Values estimated by a neural network for real and hypothetical materials (not simulated directly).

Task: estimate the ML-r2SCAN meta-GGA result for amorphous SiO2/HfO2 with a mixed-oxide dipole layer (75% Ga, 25% Po) (remark: a learned potential made the glass; this method failed a lab check; the HfO2 is largely crystalline).
Answer: Vth shift -0.291 V